Formula & Symmetry & Functional & Resistivity at 300 K [μΩ cm] \\
\hline
N$_4$Nd$_6$Rh & Cmmm & ML-r2SCAN meta-GGA & 72 \\
Ruddlesden-Popper Fe$_3$O$_{10}$Sr$_4$ & - & ML-r2SCAN meta-GGA & 44.9 \\
LiNa$_3$Te & P$\bar{6}$m2 & ML-r2SCAN meta-GGA & 20.4 \\
Tb2Ni6TeAl9 & P6/mmm & ML-DFT (PBEsol) & 16.8 \\
MnCo3 & Cmmm & ML-r2SCAN meta-GGA & 7.2 \\
IrSc$_3$ & P6$_3$cm & ML-PBEsol + SOC & 195 \\
Nb3Mo2C & P4132 & ML-r2SCAN meta-GGA & 74 \\
BaGeK$_2$Pd$_4$Sb$_2$ & I4/mmm & ML-r2SCAN meta-GGA & 39.5 \\
AsSc$_5$Te$_5$ & C2/m & ML-r2SCAN meta-GGA & 38.8 \\
BaPdPt & Pnma & ML-r2SCAN meta-GGA & 45.5 \\
Y5AsSe5 & C2/m & ML-r2SCAN meta-GGA & 29.3 \\
SrPd3 & Pm-3m & ML-r2SCAN meta-GGA & 14.2 \\
Co$_2$LaSi$_2$ & I4/mmm & ML-PBEsol + SOC & 20.7 \\
Mn$_4$NO & P2/m & ML-r2SCAN meta-GGA & 61 \\
Al$_6$Cd$_4$Ir$_4$K$_3$Sr$_2$Zn$_2$ & I4/mmm & ML-r2SCAN meta-GGA & 28.1 \\
SrCo5 & P6/mmm & ML-r2SCAN meta-GGA & 17.6 \\
ZrTiSi & P-62m & ML-r2SCAN meta-GGA & 36.2 \\
Sn$_2$V & Fddd & ML-r2SCAN meta-GGA & 115 \\
Yb5SnSe5 & C2/m & ML-DFT (PBEsol) & 47 \\
CuGe$_2$Ni$_2$Pu & P$\bar{3}$m1 & ML-r2SCAN meta-GGA & 47 \\
Fe$_3$Ga$_8$Rh & P2/m & ML-DFT (PBEsol) & 75 \\
W3Ru & P2/m & ML-r2SCAN meta-GGA & 18.3 \\
Mg$_4$O$_9$Zn$_8$ & P$\bar{1}$ & ML-PBEsol + SOC & 19.4 \\
Pd2Mg11Au7 & P4/mmm & ML-r2SCAN meta-GGA & 7.1 \\
GeOsSc & P$\bar{6}$2m & ML-r2SCAN meta-GGA & 82 \\
GaSr & Pccn & ML-r2SCAN meta-GGA & 80 \\
Mn$_2$Si$_2$Th & I4/mmm & ML-r2SCAN meta-GGA & 59 \\
Ti5As3 & Pnma & ML-DFT (PBEsol) & 194 \\
Cu8In2Ge & P4/mmm & ML-DFT (PBEsol) & 6.1 \\
Y7TiIn16Si16 & P6/mmm & ML-r2SCAN meta-GGA & 60 \\
Y2C3Sb & P21/c & ML-r2SCAN meta-GGA & 43.3 \\
Ge$_2$ScZn$_4$ & I4$_1$/a & ML-r2SCAN meta-GGA & 25.3 \\